Crystal  Space group  Case  Method  Remark  Result
cubic diamond (C)  -  substitutional Si, at the chemical potential limit most favorable to the defect  ML-r2SCAN with HSE06 band edges  further charges may be stable  formation energy with the Fermi level at midgap 5.1 eV
tetragonal Ta3Th4N8(0 0 1)  I4/mmm  -  ML-DFT (PBEsol)  -  E_vac − EF 2.0 eV
tetragonal Li10O3Cl4  I4/mmm  -  ML-r2SCAN meta-GGA  -  predicted energy band gap 5.4 eV
cubic Li2Te (111) covered by cubic BaF2 (111)  -  -  ML-r2SCAN+rVV10 with HSE06 band edges  -  valence-band edge of BaF2 above that of Li2Te -5.0 eV